Estimates from a network trained on simulations for real and hypothetical materials (not simulated directly):

When GdTiSbO6 [P312] is calculated with ML-r2SCAN, the effective mass of electrons is 1.15 mₑ.

We ran ML-r2SCAN on HoTcAl [Imma] and found that its plasma energy is 4.25 eV.